Values estimated by a neural network for known or invented materials (not simulated directly):

We ran ML-HSE06 with spin–orbit coupling on the interface of In0.5625Al0.4375As0.6875P0.3125 with In0.9375Ga0.0625As0.3125P0.6875, pseudomorphic on InP(110) (remark: this method failed a lab check) and found that its valence band offset of In0.5625Al0.4375As0.6875P0.3125 with respect to In0.9375Ga0.0625As0.3125P0.6875 is -0.08 eV.
We ran ML-HSE06 with spin–orbit coupling on the interface of Zn0.3125Mg0.6875S0.625Se0.375 with Ge, pseudomorphic on Si(001) (remark: this method failed a lab check) and found that its valence band offset of Zn0.3125Mg0.6875S0.625Se0.375 with respect to Ge is -2.35 eV.
When the interface of In0.9375Al0.0625As0.125P0.875 with AlAsP (P fraction 0.125), pseudomorphic on InP(110) is calculated with ML-HSE06 with spin–orbit coupling (remark: this method failed a lab check), the valence band offset of In0.9375Al0.0625As0.125P0.875 with respect to AlAs0.875P0.125 is 0.00 eV.
When the interface of AlGaN (Al fraction 0.875) with InGaN (In fraction 0.25), pseudomorphic on Al0.9375Ga0.0625N(0001) is calculated with ML-HSE06 with spin–orbit coupling (remark: this method failed a lab check), the valence band offset of Al0.875Ga0.125N with respect to In0.25Ga0.75N is -1.11 eV.
We ran ML-HSE06 with spin–orbit coupling on In0.75Al0.0625Ga0.1875P/Al0.4375Ga0.5625As on GaAs(001) (remark: this method failed a lab check) and found that its valence band offset of In0.75Al0.0625Ga0.1875P with respect to Al0.4375Ga0.5625As is -0.17 eV.
We ran ML-HSE06 with spin–orbit coupling on the interface of In0.375Ga0.625As0.8125P0.1875 with ZnSTe (Te fraction 0.4375), pseudomorphic on GaAs(110) (remark: this method failed a lab check) and found that its valence band offset of In0.375Ga0.625As0.8125P0.1875 with respect to ZnS0.5625Te0.4375 is 0.61 eV.
When InP/In0.125Ga0.875Sb on InAs(110) is calculated with ML-HSE06 with spin–orbit coupling (remark: this method failed a lab check), the valence band offset of InP with respect to In0.125Ga0.875Sb is -0.98 eV.
We ran ML-HSE06 with spin–orbit coupling on In0.75Ga0.25Sb/InSb on InSb(001) (remark: this method failed a lab check) and found that its valence band offset of In0.75Ga0.25Sb with respect to InSb is 0.06 eV.
We ran ML-HSE06 with spin–orbit coupling on the interface of MgTe with HgZnTe (Hg fraction 0.6875), pseudomorphic on CdSe0.375Te0.625(110) (remark: this method failed a lab check) and found that its valence band offset of MgTe with respect to Hg0.6875Zn0.3125Te is -1.07 eV.
We ran ML-HSE06 with spin–orbit coupling on the interface of Ge with AlAsP (P fraction 0.0625), pseudomorphic on In0.3125Al0.6875P(110) (remark: this method failed a lab check) and found that its valence band offset of Ge with respect to AlAs0.9375P0.0625 is 1.31 eV.
When In0.1875Ga0.8125Sb/GaAs0.4375Sb0.5625 on GaAs(001) is calculated with ML-HSE06 with spin–orbit coupling (remark: this method failed a lab check), the valence band offset of In0.1875Ga0.8125Sb with respect to GaAs0.4375Sb0.5625 is 0.51 eV.
We ran ML-HSE06 with spin–orbit coupling on the interface of AlP with HgZnS (Hg fraction 0.125), pseudomorphic on GaP(110) (remark: this method failed a lab check) and found that its valence band offset of AlP with respect to Hg0.125Zn0.875S is 0.46 eV.
When AlAs0.25P0.6875Sb0.0625/In0.25Al0.75P on GaP(001) is calculated with ML-HSE06 with spin–orbit coupling (remark: this method failed a lab check), the valence band offset of AlAs0.25P0.6875Sb0.0625 with respect to In0.25Al0.75P is 0.31 eV.
We ran ML-HSE06 with spin–orbit coupling on the interface of In0.5Al0.1875Ga0.3125As with Al0.625Ga0.375As0.625Sb0.375, pseudomorphic on In0.25Ga0.75As(001) (remark: this method failed a lab check) and found that its valence band offset of In0.5Al0.1875Ga0.3125As with respect to Al0.625Ga0.375As0.625Sb0.375 is -0.19 eV.
When the interface of Si0.75Ge0.125Sn0.125 with SiGe (Ge fraction 0.21875), pseudomorphic on Si0.75Ge0.25(110) is calculated with ML-HSE06 with spin–orbit coupling (remark: this method failed a lab check), the valence band offset of Si0.75Ge0.125Sn0.125 with respect to Si0.78125Ge0.21875 is 0.38 eV.
We ran ML-HSE06 with spin–orbit coupling on the interface of AlAsP (P fraction 0.75) with GaAsP (P fraction 0.8125), pseudomorphic on Si0.5Ge0.5(110) (remark: this method failed a lab check) and found that its valence band offset of AlAs0.25P0.75 with respect to GaAs0.1875P0.8125 is -0.57 eV.
We ran ML-HSE06 with spin–orbit coupling on the interface of GaAs with Al0.9375Ga0.0625As0.5625Sb0.4375, pseudomorphic on InP(001) (remark: this method failed a lab check) and found that its valence band offset of GaAs with respect to Al0.9375Ga0.0625As0.5625Sb0.4375 is 0.24 eV.
When the interface of CdTe with Zn0.1875Cd0.8125Se0.25Te0.75, pseudomorphic on CdTe(110) is calculated with ML-HSE06 with spin–orbit coupling (remark: this method failed a lab check), the valence band offset of CdTe with respect to Zn0.1875Cd0.8125Se0.25Te0.75 is 0.03 eV.
When the interface of Al0.0625Ga0.9375As0.0625Sb0.9375 with In0.0625Ga0.9375P0.0625Sb0.9375, pseudomorphic on InAs0.8125Sb0.1875(001) is calculated with ML-HSE06 with spin–orbit coupling (remark: this method failed a lab check), the valence band offset of Al0.0625Ga0.9375As0.0625Sb0.9375 with respect to In0.0625Ga0.9375P0.0625Sb0.9375 is -0.02 eV.
When the interface of GaAsP (P fraction 0.125) with GaSb, pseudomorphic on In0.3Ga0.7As(110) is calculated with ML-HSE06 with spin–orbit coupling (remark: this method failed a lab check), the valence band offset of GaAs0.875P0.125 with respect to GaSb is -0.96 eV.
When the interface of InPSb (Sb fraction 0.25) with AlGaSb (Al fraction 0.0625), pseudomorphic on GaSb(001) is calculated with ML-HSE06 with spin–orbit coupling (remark: this method failed a lab check), the valence band offset of InP0.75Sb0.25 with respect to Al0.0625Ga0.9375Sb is -0.48 eV.
When the interface of InAlSb (In fraction 0.0625) with GaAsSb (Sb fraction 0.375), pseudomorphic on GaSb(110) is calculated with ML-HSE06 with spin–orbit coupling (remark: this method failed a lab check), the valence band offset of In0.0625Al0.9375Sb with respect to GaAs0.625Sb0.375 is -0.18 eV.
We ran ML-HSE06 with spin–orbit coupling on the interface of In0.25Al0.6875Ga0.0625N with In0.3125Al0.5625Ga0.125N, pseudomorphic on GaN(10−10) (remark: this method failed a lab check) and found that its valence band offset of In0.25Al0.6875Ga0.0625N with respect to In0.3125Al0.5625Ga0.125N is -0.22 eV.
When Al0.5625Ga0.4375P/Al0.1875Ga0.8125As0.8125P0.1875 on In0.25Ga0.75As(001) is calculated with ML-HSE06 with spin–orbit coupling (remark: this method failed a lab check), the valence band offset of Al0.5625Ga0.4375P with respect to Al0.1875Ga0.8125As0.8125P0.1875 is -0.43 eV.